Surrogate-model predictions

## SrGa2Te4(010) covered by InTe(111)
ML-predicted r2SCAN+rVV10 results
remark: this method failed a lab check: work of separation
ideal work of separation: 0.53 J m-2

## ZnSnP2(100) covered by AuZn(100)
ML-predicted r2SCAN+rVV10 results
remark: this method failed a lab check: work of separation
ideal work of separation: 1.4 J m-2